Estimated by a model fitted to DFT

theta-Al2O3, vacancy–Be defect pair (VO–BeAl); surrogate DFT-HSE06; Eb (energy released on pairing) for (Be_Al–V_O)′ formed from Be_Al′ + V_O^× 0.22 eV
monoclinic ZrO2, Mn–Ge defect pair (Mn_i–Ge_Zr); ML-DFT-HSE06; Eb (energy released on pairing) for (Ge_Zr–Mn_i)^• formed from Ge_Zr^× + Mn_i^• 0.94 eV
monoclinic HfO2 (P2_1/c, no. 14), Ta–B defect pair (TaHf–BHf); ML-predicted DFT-HSE06; Eb (energy released on pairing) for (B_Hf–Ta_Hf)^× formed from B_Hf′ + Ta_Hf^• 0.55 eV
4H-SiC, N_i diffusion, q=+1; ML-predicted DFT-r2SCAN; migration barrier 2.48 eV
2H-MoS2 (P6_3/mmc, no. 194), W–Mg defect pair (WMo–MgMo); ML-predicted DFT-HSE06; Eb (energy released on pairing) for (Mg_Mo–W_Mo)′′′ formed from Mg_Mo′′′ + W_Mo^× -0.06 eV
wurtzite GaN (P63mc), Sn on Ga's site next to interstitial O; estimated DFT-HSE06 (remark: shallow levels aren't counted); (−1/+1) transition level above the valence band 2.06 eV
w-AlN, Cl–B defect pair (Cl_i–B_Al); ML-estimated DFT-HSE06; Eb (energy released on pairing) for (B_Al–Cl_i)′ formed from B_Al^× + Cl_i′ 1.1 eV
InGaZnO4 (P2/m, no. 10), F–Sc defect pair (F_i–Sc_Zn), ordered alloy structure; ML-estimated DFT-HSE06 (remark: shallow levels aren't counted); (+1/+2) double donor level above the valence band 0.01 eV
zinc-blende GaAs, Y–S defect pair (YGa–SAs); ML-predicted DFT-HSE06; Eb (energy released on pairing) for Fermi energy at the conduction band edge 0.33 eV
ZnS (F-43m), Nb migration by the interstitial mechanism, zinc-blende, charge +2; estimated DFT-r2SCAN; migration barrier 1.41 eV